Predictions of a model fitted to DFT for materials that may not exist

Calculations on 77.6TiO2–11.8Nb2O5–5.9Sc2O3–4.7ZrO2 glass (mol%) with ML-r2SCAN with HSE06's shift (remark: a learned potential made the glass; this method failed a lab check) yield an estimated E_Tauc of 4.09 eV.

Calculations on 38.1La2O3–50.7WO3–11.2Nb2O5 glass (mol%) with ML-r2SCAN with HSE06's shift (remark: a learned potential made the glass; this method failed a lab check) yield an estimated E_Tauc of 4.46 eV.

With ML-r2SCAN with HSE06's shift, we obtain for amorphous B81Al19 oxide (remark: a learned potential made the glass; this method failed a lab check) an estimated E_Tauc of 7.52 eV.

Calculations on non-crystalline Ge20W74Ag6 with ML-r2SCAN with HSE06's shift (remark: a learned potential made the glass; this method failed a lab check) yield an estimated E_Tauc of 2.69 eV.